# Output of a DFT surrogate for materials that may not exist

We ran ML-r²SCAN+rVV10 on amorphous Sb40In16Ga44 (remark: a learned potential made the glass) and found that its formation energy is 0.02 eV/atom.

We ran ML-RPBE on the (100) surface of PrRuN2 (Amm2) and found that its adsorption energy of C by RPBE is 2.81 eV.